Estimates for ideal, clean interfaces

compound	functional	remark	result
Cr(110)/BeAl2O4(100) interface	ML-predicted r2SCAN+rVV10	this method failed a lab check: a work of adhesion's change between two substrates	ideal work of separation (W_sep) 1.8 J m-2
orthorhombic ScGe2(001) covered by tetragonal TaO2(100)	ML-predicted r2SCAN+rVV10	-	separation work 1 J m-2